Estimates, from a fitted model

Columns: ML-estimated band gap [eV]; ML-estimated Youngs modulus [gigapascals]; ML-estimated Debye characteristic temperature [kelvin]; ML-estimated incompressibility [gigapascals]; ML-estimated heat of formation [eV/atom]
PbSe0.95O0.05 (No. 225) 0.27 68 164 52 -0.51
Ag2SnTe0.04Se2.96 0.79 31.5 156 41.0 -0.27
As3Ru2 (No. 60) 0.65 231 423 165 -0.35
CsPbI2.45Br0.55 1.96 17.6 107 12.7 -1.1
Mn0.1Al0.9O 3.58 226 715 173 -2.9
cadmium mercury selenide (Cd0.49Hg0.51Se) 0.70 41.9 162 52 -0.46
In4CdAs4S 0.59 65 226 58 -0.37
Pr2S2O9 7.19 101 408 87 -2.7
Tm2K9H3S3Se3 2.82 34.9 224 25.1 -1.3
In4Sb3S10 1.72 43.1 214 32.8 -0.52
Sr4PtIr3O12 0.33 126 322 162 -1.9
NaLaTe2S6 1.90 36.9 210 28.6 -0.8
TlAs0.5Sb0.5S2 1.89 23.6 149 18.4 -0.32
BaCr1.7Ir0.3Se4 0.84 67 225 55 -1.1
CoP2.9As0.1 0.41 287 633 160 -0.44
AgLiB2O4 3.80 103 467 100 -2.2